Estimates, from a fitted model

For each compound: ML-estimated shear modulus [gigapascals]; ML-estimated formation enthalpy [eV/at.]; ML-estimated thermal conductivity κ [W/m·K]
CsRb2AgBr2O7 = 10.0, -0.83, 0.51
CdCu<sub>2</sub> = 32.7, -0.03, 179
ZnNiF4 = 41.2, -2.43, 4.21
Ga<sub>3</sub>BN<sub>4</sub> = 135, -0.78, 20.0
Sm<sub>1.7</sub>La<sub>0.3</sub>O<sub>3</sub> = 60, -3.78, 1.87
Ce0.5Bi0.5O1.9 = 57, -2.58, 3.69
Cu0.54Li1.26Se = 24.2, -1.05, 1.82
dinickel germanide = 49.1, -0.31, 22.0
Cd<sub>2</sub>O = 21.9, -0.73, 13.5
Ti<sub>3</sub>Si<sub>0.4</sub>Ge<sub>0.6</sub>C<sub>2</sub> = 133, -0.90, 32.0
Cd<sub>3</sub>Sb<sub>1.99</sub>Te<sub>0.01</sub> = 12.8, -0.07, 0.93
K<sub>0.15</sub>Na<sub>0.85</sub>F = 27.1, -2.98, 6.6
BaCa<sub>2</sub>MgGe<sub>2</sub> = 28.4, -0.66, 1.37
K<sub>2</sub>LiMg<sub>2</sub>H<sub>7</sub> = 25.8, -0.36, 4.36
SrZn(SiO<sub>3</sub>)<sub>2</sub> = 58, -3.02, 2.88
Na<sub>7</sub>PNi<sub>3</sub>W<sub>6</sub>O<sub>27</sub> = 41.0, -2.18, 2.04